amorphous Ge25Te75
functional: ML-r2SCAN+D3
remark: a learned potential made the glass
estimated band gap excluding tail states: 0.91 eV

amorphous Si₀.₇₄Mg₀.₂Y₀.₀₆OxNy (N/(N+O) = 0.08)
functional: ML-HSE06
remark: a learned potential made the glass
estimated bandgap with tail states: 5.00 eV

amorphous 89.5TeO$_{2}$–10.5La$_{2}$O$_{3}$ (mol%)
functional: ML-r2SCAN
remark: a learned potential made the glass
estimated bandgap with tail states: 2.55 eV

a-Ge$_{0.87}$Ti$_{0.09}$Ta$_{0.04}$O$_{1.469}$N$_{0.367}$
functional: ML-HSE06
remark: a learned potential made the glass
estimated bandgap with tail states: 3.50 eV